Learned estimates of DFT results for materials that may not exist

Formula, Method, Remark, Work of separation [J/m²]
niobium(110) coating on gallium oxide (010) (β-gallia type), ML-r²SCAN+rVV10, this method failed a lab check, 3.28
iron(110) coating on SrO-terminated cubic perovskite-type strontium titanate (001), ML-r²SCAN+rVV10, this method failed a lab check, 1.09
lithium(110) coating on TaN-terminated tantalum nitride (112̄1) (ε-TaN type), ML-r²SCAN+rVV10, this method failed a lab check, 2.19
molybdenum(110) coating on MnP-type iridium monosilicide (010), ML-r²SCAN+rVV10, this method failed a lab check, 4.77